Al0.8125Ga0.1875P/GaP on GaAs0.75P0.25(110) | ML-HSE06 + spin-orbit coupling (remark: this method failed a lab check) | hole barrier from the first layer into the second -0.49 eV
junction between AlN and In0.1875Al0.375Ga0.4375N on a (0001) Al0.0625Ga0.9375N substrate | ML-HSE06 + spin-orbit coupling (remark: this method failed a lab check) | hole barrier from the first layer into the second -0.50 eV
junction between In0.4375Ga0.5625As and In0.25Ga0.75As on a (001) GaAs substrate | ML-HSE06 + spin-orbit coupling (remark: this method failed a lab check) | hole barrier from the first layer into the second 0.06 eV
ZnS0.4375Se0.5625/Ge0.875Sn0.125 on Si0.03Ge0.97(001) | ML-HSE06 + spin-orbit coupling (remark: this method failed a lab check) | hole barrier from the first layer into the second -1.83 eV
junction between Zn0.0625Cd0.9375S0.0625Te0.9375 and Hg0.25Cd0.75Te on a (001) CdTe substrate | ML-HSE06 + spin-orbit coupling (remark: this method failed a lab check) | hole barrier from the first layer into the second -0.14 eV
junction between GaSb and In0.375Ga0.625Sb on a (001) In0.75Al0.25As substrate | ML-HSE06 + spin-orbit coupling (remark: this method failed a lab check) | hole barrier from the first layer into the second -0.14 eV
junction between In0.3125Al0.6875P and AlAs0.875Sb0.125 on a (001) Al0.5Ga0.5P substrate | ML-HSE06 + spin-orbit coupling (remark: this method failed a lab check) | hole barrier from the first layer into the second -0.69 eV
junction between GaAs and Hg0.375Zn0.5Cd0.125S on a (001) GaAs substrate | ML-HSE06 + spin-orbit coupling (remark: this method failed a lab check) | hole barrier from the first layer into the second 1.06 eV
In0.625Al0.375P/In0.0625Ga0.9375As0.75P0.25 on GaAs(001) | ML-HSE06 + spin-orbit coupling (remark: this method failed a lab check) | hole barrier from the first layer into the second -0.53 eV
junction between Al0.125Ga0.875As0.5625Sb0.4375 and ZnS0.1875Te0.8125 on a (001) InP substrate | ML-HSE06 + spin-orbit coupling (remark: this method failed a lab check) | hole barrier from the first layer into the second 0.46 eV
Zn0.8125Mg0.1875Te/In0.375Al0.5625Ga0.0625As on InP(001) | ML-HSE06 + spin-orbit coupling (remark: this method failed a lab check) | hole barrier from the first layer into the second 0.25 eV
junction between AlAs and Al0.0625Ga0.9375Sb on a (001) InAs substrate | ML-HSE06 + spin-orbit coupling (remark: this method failed a lab check) | hole barrier from the first layer into the second -0.86 eV
junction between In0.4375Ga0.5625As0.9375Sb0.0625 and Al0.5625Ga0.4375As0.375Sb0.625 on a (110) AlAs substrate | ML-HSE06 + spin-orbit coupling (remark: this method failed a lab check) | hole barrier from the first layer into the second -0.26 eV
junction between Hg0.6875Zn0.3125Se0.0625Te0.9375 and Hg0.3125Mg0.6875Te on a (001) CdTe substrate | ML-HSE06 + spin-orbit coupling (remark: this method failed a lab check) | hole barrier from the first layer into the second 0.61 eV
junction between Zn0.6875Cd0.3125Se0.8125Te0.1875 and In0.25Al0.375Ga0.375As on a (001) InP substrate | ML-HSE06 + spin-orbit coupling (remark: this method failed a lab check) | hole barrier from the first layer into the second -0.48 eV
junction between In0.125Ga0.875P0.9375Sb0.0625 and GaAs on a (001) Si0.875Ge0.125 substrate | ML-HSE06 + spin-orbit coupling (remark: this method failed a lab check) | hole barrier from the first layer into the second -0.34 eV